All results below come from a machine-learned surrogate that estimates what the named method would give; none is a calculation or measurement. Some random noise has been added.

Surrogate r2SCAN | As on the Ge sublattice at the ZrGe2/Ge(001) interface (remark: an idealized interface) | segregation energy | -1.23 eV
The value we adopt for the surrogate r2SCAN interfacial segregation energy of Pd (fcc) on Si(111) with Al on a host lattice site at the interface (remark: an idealized interface) is -1.8 eV.
The surrogate HSE06 result for the neutral-pair binding energy of interstitial Li and substitutional H side by side in Ge (Fd-3m) is about 1.47 eV.
The short answer is that the surrogate r2SCAN dopant segregation energy (positive if the dopant prefers the semiconductor interior to every interface site) for YGe (CrB type) on Si(001) with an interstitial S atom at the interface (remark: an idealized interface) is -3.7 eV.
For the neutral binding energy (referenced to the two isolated neutral defects, positive if pairing is favoured) of the Pd-on-Ge substitution as a nearest neighbour of substitutional Y on the Ge site in rutile GeO2, surrogate HSE06 yields about 0.4 eV.
The surrogate HSE06 prediction for the cluster binding energy (isolated neutral vacancy and dopants minus the neutral cluster) of a vacant site bordered by three S and one P in substitutional positions in Si (Fd-3m) is 10.6 eV.
